Surrogate-model predictions

{"formula": "CoAl(110) on In2O3(110) (bixbyite structure)", "xc": "ML-predicted r2SCAN+rVV10", "remark": "this method failed a lab check: a work of adhesion's change between two substrates", "separation work [J/m²]": 2.1}
{"formula": "NiSi2(110)/rhombohedral LaAlO3(10-14)", "xc": "ML-predicted r2SCAN+rVV10", "remark": "this method failed a lab check: work of separation", "ideal work of separation (W_sep) [J/m²]": 1.5}